{"formula": "Ca3Mg6Sn6Ir2S15", "sg": "P-1, #2", "xc": "ML-r2SCAN", "modulus of elasticity in shear [GPa]": 37.5}
{"formula": "Y2Cr2N3", "sg": "C2/m", "xc": "ML-r²SCAN+rVV10", "modulus of elasticity in shear [GPa]": 107}
{"formula": "CaHgP2F10", "sg": "P-1", "xc": "ML-r²SCAN+U", "modulus of elasticity in shear [GPa]": 5.9}
{"formula": "Ni8Zn2As", "sg": "P4/mmm, #123", "xc": "ML-r2SCAN", "modulus of elasticity in shear [GPa]": 78}
{"formula": "Ba2Ir2GeSi", "sg": "P4mm, #99", "xc": "ML-r²SCAN+rVV10", "modulus of elasticity in shear [GPa]": 24.8}
{"formula": "Zr3NbMn8", "sg": "Cmcm", "xc": "ML-r2SCAN", "modulus of elasticity in shear [GPa]": 78}
{"formula": "Pd12CuAg3", "sg": "P4/mmm, #123", "xc": "ML-r2SCAN", "modulus of elasticity in shear [GPa]": 47.2}
{"formula": "Sr3Ca6Zn2In", "sg": "C2/m, #12", "xc": "ML-r2SCAN", "modulus of elasticity in shear [GPa]": 12.5}